Estimated by a model fitted to DFT

crystal  symmetry  case  method  remark  result
hexagonal La2O3  P-3m1  Fe on La's site next to Sr on La's site  ML-estimated HSE06  -  binding energy for (Fe_La-Sr_La)′ from Fe_La× + Sr_La′ (> 0 is attractive) 0.13 eV
α-alumina  -  scandium–vacancy complex (Sc_Al–V_O)  ML-estimated HSE06  shallow levels aren't counted  charge-state transition level (3-/4-) referenced to the VBM 8.1 eV
beta-gallium oxide  -  lithium–sodium complex (Li_Ga–Na_Ga)  ML-HSE06  -  binding energy for (Li_Ga-Na_Ga)′ from Li_Ga× + Na_Ga′ (> 0 is attractive) 1.7 eV
zinc-blende ZnS  F4̄3m, #216  Moᵢ migration, charge state +3  ML-predicted r²SCAN  -  migration barrier 1.34 eV
cubic scandium oxide  Ia3̄, #206  gallium–selenium complex (Ga_Sc–Se_O)  surrogate HSE06  -  binding energy for (Ga_Sc-Se_O)′′ from Ga_Sc′′ + Se_O× (> 0 is attractive) 0.96 eV
ordered Hf₀.₅Zr₀.₅O₂  Pc, #7  calcium–lanthanum complex (Ca_Hf–La_Zr), ordered mixed crystal  ML-HSE06  -  binding energy for (Ca_Hf-La_Zr)•• from Ca_Hf× + La_Zr•• (> 0 is attractive) 0.72 eV
rutile TiO2  P42/mnm  N on O's site next to interstitial Be  surrogate HSE06  shallow levels aren't counted  charge-state transition level (+/0) referenced to the VBM 3.2 eV
C  Fd-3m  interstitial Cr next to interstitial Mn  estimated HSE06  -  binding energy for neutral defects (> 0 is attractive) 3.4 eV
α-gallium nitride  -  magnesium–chlorine complex (Mg_Ga–Clᵢ)  ML-predicted HSE06  shallow levels aren't counted  charge-state transition level (-/2-) referenced to the VBM 3.04 eV
4H-silicon carbide  P6₃mc, #186  silver–carbon complex (Ag_Si–C_Si)  ML-predicted HSE06  -  binding energy for (Ag_Si-C_Si)′′′ from Ag_Si′′′ + C_Si× (> 0 is attractive) 0.26 eV
wurtzite AlN  P63mc  Ba on Al's site next to Na on Al's site  ML-predicted HSE06  -  binding energy for (Ba_Al-Na_Al)•• from Ba_Al• + Na_Al• (> 0 is attractive) 1.13 eV
zinc-blende boron nitride  F4̄3m, #216  Crᵢ migration, charge state +2  ML-r²SCAN  -  migration barrier 1.82 eV
wurtzite ZnO  P63mc  Se on O's site next to interstitial Cu  ML-predicted HSE06  -  binding energy for (Se_O-Cuᵢ)• from Se_O× + Cuᵢ• (> 0 is attractive) 0.26 eV
rhombohedral LaAlO3  R-3c  Cu on La's site next to Si on Al's site  ML-HSE06  shallow levels aren't counted  charge-state transition level (2+/+) referenced to the VBM 0.15 eV
zinc-blende gallium phosphide  -  carbon–yttrium complex (C_P–Y_Ga)  ML-predicted HSE06  -  binding energy for (C_P-Y_Ga)′ from C_P′ + Y_Ga× (> 0 is attractive) 0.2 eV
cubic indium oxide  -  copper–strontium complex (Cu_In–Sr_In)  estimated HSE06  shallow levels aren't counted  charge-state transition level (0/-) referenced to the VBM 1.05 eV
diamond-cubic silicon  Fd3̄m, #227  Hfᵢ migration, charge state +2  surrogate r²SCAN  -  migration barrier 1.99 eV
zinc-blende GaAs  F-43m  interstitial Cu next to interstitial Mn  ML-HSE06  shallow levels aren't counted  charge-state transition level (+/0) referenced to the VBM 1.16 eV
rock-salt magnesium oxide  Fm3̄m, #225  Mnᵢ migration, charge state +3  ML-HSE06  -  migration barrier 0.95 eV
CuAu-I ordered InGaAs2  P-4m2  F on As's site next to La on Ga's site, an ordered alloy  ML-estimated HSE06  shallow levels aren't counted  charge-state transition level (+/0) referenced to the VBM 0.4 eV
monoclinic hafnium oxide  -  copper–hydrogen complex (Cuᵢ–Hᵢ)  ML-HSE06  -  binding energy for (Cuᵢ-Hᵢ)••• from Cuᵢ•• + Hᵢ• (> 0 is attractive) -0.32 eV
2H-molybdenum disulfide  -  silicon–silicon complex (Si_S–Si_S)  surrogate HSE06  -  binding energy for E_F at the CBM (> 0 is attractive) 0.17 eV
zinc-blende Si₀.₅Ge₀.₅  -  fluorine–platinum complex (F_Ge–Pt_Si), ordered mixed crystal  surrogate HSE06  shallow levels aren't counted  charge-state transition level (+/0) referenced to the VBM 0.66 eV
α-quartz germanium dioxide  P3₁21, #152  migration of the Se_O–V_O pair, charge state 0  estimated r²SCAN  -  migration barrier 3.39 eV
monoclinic ZrO2  P21/c  C on Zr's site next to Sb on Zr's site  estimated HSE06  shallow levels aren't counted  charge-state transition level (3-/5-) referenced to the VBM 4.92 eV
CdTe  F-43m  Co migration by the interstitial mechanism, zinc-blende, charge 0  ML-predicted r²SCAN  -  migration barrier 0.34 eV
zircon-type hafnium silicate  -  nitrogen–sodium complex (N_O–Na_Hf)  ML-HSE06  shallow levels aren't counted  charge-state transition level (+/-) under the CBM 5.13 eV
romarchite (tin monoxide)  -  strontium–chromium complex (Sr_Sn–Crᵢ)  ML-estimated HSE06  -  binding energy for (Sr_Sn-Crᵢ)•• from Sr_Sn× + Crᵢ•• (> 0 is attractive) 0.18 eV
wurtzite beryllium oxide  P6₃mc, #186  copper–hydrogen complex (Cuᵢ–Hᵢ)  ML-predicted HSE06  shallow levels aren't counted  charge-state transition level (2+/0) referenced to the VBM 4.46 eV
rutile SnO2  P42/mnm  F on O's site next to interstitial Cl  estimated HSE06  -  binding energy for (F_O-Clᵢ)× from F_O• + Clᵢ• + 2 e⁻ (> 0 is attractive) -0.07 eV
2H-tungsten diselenide  -  aluminum–sodium complex (Al_W–Naᵢ)  surrogate HSE06  shallow levels aren't counted  charge-state transition level (-/2-) referenced to the VBM 0.61 eV
orthorhombic yttrium fluoride  Pnma, #62  migration of the S_F–V_F pair, charge state -2  ML-predicted r²SCAN  -  migration barrier 2.18 eV